Rough figures, taken from calculations and perturbed at random.

For the GB segregation energy E_seg per defect of a (20-21) grain boundary in Ru with O in hole 1 and O in hole 3, approximate r2SCAN (Ansatz, on a learned potential's structure, coarse mesh) yields -1.10 eV.
For the Cu Σ5(210) STGB with S_Cu at the loose site, the approximate r2SCAN (Ansatz, relaxing) GB segregation energy E_seg per defect is -0.99 eV.
If approximate r²SCAN is used for a Σ11(113) grain boundary in Rh with P in hole 1, the resulting GB segregation energy E_seg per defect is about -0.8 eV.
In the approximate r2SCAN (VASP, on a learned potential's structure, coarse mesh) description of Mo Σ5(100) twist GB (model 2, Mo vacancy at the tight site), the GB segregation energy E_seg per defect is -1.89 eV.
Q: What is the approximate r2SCAN (Ansatz, on a learned potential's structure, mesh ang: 32) GB segregation energy E_seg per defect for the Ru (10-15) grain boundary with S at interstitial site 2? A: about -1.72 eV.
Result for Cu Σ3(112) with substitutional S at the expanded GB site, approximate r2SCAN (VASP, on a learned potential's structure, cutoff ev: 450, grain ang: 15, mesh ang: 32, relaxed ang: 10) level, GB segregation energy E_seg per defect: -0.43 eV.
